Estimates, from a fitted model

Columns: ML-estimated Debye θ [kelvins]; ML-estimated energy of formation [eV/atom]; ML-estimated bulk modulus B [gigapascals]
B2MoIr2 291 -0.33 300
SnP0.95Se1.05 216 -0.28 32
B8Ba7Ru3 217 -0.28 43
CuIn0.98Al0.02SnSe4 202 -0.50 36
C0.25Si0.75 785 0.00 140
ScBi 220 -0.89 60
hexagonal ZrB2Ir3 (P6/mmm) 422 -0.62 310
YbPRh 253 -1.28 140
LiLu2InGe2 252 -0.67 76
La2Te4Ru5 241 -0.67 110
CaCr2S4 363 -1.31 80
LuPd2Ga 220 -0.88 120
Li2DyInGe2 316 -0.57 63
CaZrNb (Im-3m) 226 0.06 57
InLa 184 -0.59 49
rhombohedral Ga0.6B5.4P (R-3m) 1034 -0.31 170
SrV4Bi6O20 294 -1.97 64
CoLaAs2HPbO9 338 -1.88 80
Y0.8Er0.2NiGe3 322 -0.60 100
VCr2 534 -0.01 220
PrPdSb 228 -1.18 80
Ga0.25In0.75Se (P-6m2) 182 -0.63 32
CaCeZn 189 -0.23 28
Hg3Ru 161 0.16 80
HoBi4Sb12 179 -0.16 46
CrP3Pr 395 -0.90 110
CaO2Ta 464 -2.55 190
PrGe6Rh6 374 -0.69 170
CsScCo2Sb2 218 -0.50 44
LaRh0.99Pt0.01In5 245 -0.53 74
Al2Tm0.16Dy0.84 392 -0.53 90
AlIr2 321 -0.55 280